{"compound": "Zr3GePb4", "space_group": "Pm-3m, cubic", "system": "(100) surface plane", "method": "an ML model of the study of adsorption in HSE06 (starting from r²SCAN's structures)", "adsorption energy of S by HSE06 [eV]": -1.55}
{"compound": "Ca2YPd5", "space_group": "I4/mmm", "method": "ML-DFT-r2SCAN", "formation energy [eV per atom]": -0.75}
{"compound": "K2In2S3", "space_group": "C2/m, monoclinic", "method": "ML-r²SCAN+rVV10", "hole mass [m_e]": 0.95}
{"compound": "Cu2HgSn2O4", "space_group": "C2/m, monoclinic", "method": "ML-r²SCAN+rVV10", "formation energy [eV per atom]": -1.03}
{"compound": "crystalline W3Mg on an a-SiO2 substrate", "method": "ML-DFT-r2SCAN", "remark": "a learned potential made the glass", "unrelaxed work of separation [J/m²]": 2.15}
{"compound": "GaSe monolayer in contact with NiAl(110)", "method": "ML-r²SCAN+rVV10 with HSE06 band edges", "remark": "this method failed a lab check", "electron barrier [eV]": 1.03}
{"compound": "cubic Ir(100)/orthorhombic Ag2SO4(001) stack", "method": "ML-r²SCAN+rVV10", "remark": "this method failed a lab check", "work of separation [J/m²]": 1.63}
{"compound": "Cs2MnWN4", "space_group": "Cmc2_1, orthorhombic", "method": "ML-DFT-r2SCAN", "electron effective mass [electron masses]": 1.41}